Surrogate-model predictions

crystal  space group  case  method  remark  result
2H-MoS<sub>2</sub>  -  pair made of a Nb substitutional on Mo and a F substitutional on S  ML-DFT-HSE06  shallow levels aren't counted  (0/1-) charge transition level above the VBM 1.08 eV
wurtzite BeO  -  pair made of a Na interstitial defect and a Ti substitutional on Be  ML-DFT-HSE06  shallow levels aren't counted  (2+/1+) charge transition level above the VBM 4.52 eV
HfSiO<sub>4</sub>  I4<sub>1</sub>/amd, #141  pair made of a N substitutional on O and a La substitutional on Hf  estimated DFT-HSE06  shallow levels aren't counted  (1-/2-) charge transition level above the VBM 3.36 eV
rutile TiO2  P42/mnm  Be on Ti's site next to Sn on Ti's site  surrogate DFT-HSE06  -  pairing energy for Fermi level at the host's own trapped hole's level (positive = bound) 0.18 eV
quartz-type GeO<sub>2</sub>  -  pair made of a N substitutional on O and a Cl substitutional on O  ML-predicted DFT-HSE06  shallow levels aren't counted  (2+/1+) charge transition level above the VBM 0.74 eV
C-type Sc<sub>2</sub>O<sub>3</sub>  -  pair made of a Ta substitutional on Sc and a P substitutional on O  ML-predicted DFT-HSE06  -  pairing energy for neutral defects (positive = bound) 3.18 eV
monoclinic HfO2  P21/c  N on O's site next to Re on Hf's site  estimated DFT-HSE06  shallow levels aren't counted  (6+/2+) charge transition level above the VBM 0.73 eV
sinoite (Si<sub>2</sub>N<sub>2</sub>O)  -  pair made of a Li interstitial defect and an Al substitutional on Si  ML-DFT-HSE06  -  pairing energy for Al<sub>Si</sub>′ + Li<sub>i</sub><sup>•</sup> ⇌ (Al<sub>Si</sub>–Li<sub>i</sub>)<sup>×</sup> (positive = bound) 1.03 eV
Ir  Fm-3m, #225  diffusion of Ir-site B via Ir vacancies, fcc  ML-DFT-r2SCAN  -  migration barrier 1.63 eV
beta-Si<sub>3</sub>N<sub>4</sub>  P6<sub>3</sub>/m, #176  pair made of a Sn substitutional on Si and a Si-on-N antisite  ML-estimated DFT-HSE06  -  pairing energy for Si<sub>N</sub><sup>•</sup> + Sn<sub>Si</sub><sup>×</sup> ⇌ (Si<sub>N</sub>–Sn<sub>Si</sub>)<sup>•</sup> (positive = bound) 0.69 eV
SiC  P63mc  In migration by the interstitial mechanism, 4H, charge 0  estimated DFT-HSE06  -  migration barrier 1.97 eV
2H-WSe<sub>2</sub>  -  pair made of a Ta substitutional on W and a Hf substitutional on W  ML-estimated DFT-HSE06  -  pairing energy for Hf<sub>W</sub><sup>×</sup> + Ta<sub>W</sub>′ + h⁺ ⇌ (Hf<sub>W</sub>–Ta<sub>W</sub>)<sup>×</sup> (positive = bound) 0.13 eV